Machine-learning estimates, not calculations

| Formula | Space group | Case | Method | Result |
|---|---|---|---|---|
| HfO2 | Pca21 | Cd interstitial, q = 0, polar orthorhombic | ML-predicted r2SCAN | activation energy for migration 1.44 eV |
| SiC | P63mc | vacancy-assisted La on C sites (with V_C) with charge -2, 4H | ML-predicted r2SCAN | migration barrier 4.59 eV |